Machine-learning estimates, not calculations

crystal  theory  remark  work of separation [J/m²]
monoclinic Nb2Se(001) covered by bcc Li(110)  ML-predicted r2SCAN+rVV10  -  1.25
orthorhombic Ca2SiO4(100) covered by fcc Co(110)  ML-predicted r2SCAN+rVV10  this method failed a lab check: work of separation  1.17
hexagonal Pt2Si3(10-10) covered by perovskite Ti3AlC(100)  ML-predicted r2SCAN+rVV10  -  2.86
SiC(110) [F-43m] covered by orthorhombic In4Te3(010)  ML-predicted r2SCAN+rVV10  -  1.05
tetragonal AgGaSe2(110) covered by orthorhombic Nb3B4(001)  ML-predicted r2SCAN+rVV10  this method failed a lab check: work of separation  2.52
Im-3m Li(100) on P4/nmm InBi(001)  ML-predicted r2SCAN+rVV10  -  1.23
K(110) coating on scheelite-structured SrMoO4(112)  ML-predicted r2SCAN+rVV10  this method failed a lab check: a work of adhesion's change between two substrates  0.64
rhombohedral RbSmO2(0001) covered by xenotime TbPO4(100)  ML-predicted r2SCAN+rVV10  -  0.53
trigonal TiS2(0001) covered by tetragonal Sn(101)  ML-predicted r2SCAN+rVV10  this method failed a lab check: work of separation  0.76
Fm-3m Pb(100) on Fd-3m Ge(111)  ML-predicted r2SCAN+rVV10  this method failed a lab check: work of separation  1.33
Fm-3m LaSe(100) on Pnma SrIn2O4(001)  ML-predicted r2SCAN+rVV10  this method failed a lab check: work of separation  1.43
P63/mmc Cd(0001) on Fm-3m CaTe(100)  ML-predicted r2SCAN+rVV10  this method failed a lab check: work of separation  0.49
SnSe(100) [Pnma] covered by orthorhombic Ag2O3(010)  ML-predicted r2SCAN+rVV10  -  2.64
rhombohedral Ni3Se2(10-11) covered by hexagonal HfB2(10-11)  ML-predicted r2SCAN+rVV10  -  2.48
bcc V(100) covered by AlB2-type ThNi2(10-10)  ML-predicted r2SCAN+rVV10  -  5.04
orthorhombic Pt3Ge2(001) covered by Td-TaIrTe4(001)  ML-predicted r2SCAN+rVV10  -  0.62
orthorhombic Ni3B(011) covered by cubic ThN(100)  ML-predicted r2SCAN+rVV10  -  3.32
Pm-3n Mo3Si(111) on Fm-3m ThO2(111)  ML-predicted r2SCAN+rVV10  this method failed a lab check: work of separation  2.23
mullite-type Bi2Al4O9(100) covered by monoclinic Pt3Si(10-1)  ML-predicted r2SCAN+rVV10  this method failed a lab check: work of separation  1.44
cubic Ba3SnO(110) covered by cubic TiN(100)  ML-predicted r2SCAN+rVV10  -  0.63
rhombohedral Al6Ge5(10-11) covered by rhombohedral CaSnF6(01-12)  ML-predicted r2SCAN+rVV10  -  1.02
hexagonal LaGa2(10-12) covered by monoclinic TiO(201)  ML-predicted r2SCAN+rVV10  -  2.35
Re(0001) coating on Sr-terminated cubic perovskite-structured SrVO3(001)  ML-predicted r2SCAN+rVV10  this method has passed no lab check, and failed one on pairs that react  1.18
tetragonal AlGaAs2(001) [zincblende (100)] covered by monoclinic Bi2In4S9(100)  ML-predicted r2SCAN+rVV10  -  0.49